ML estimates (not first-principles results).

| Compound | Space group | Method | Estimated band-gap deformation potential dE_g/d ln V [eV] |
|---|---|---|---|
| MgAl3SiP5 | #21 | ML-r²SCAN+rVV10 | 1.75 |
| MgGa2N5 | #61 | ML-r²SCAN | -2.47 |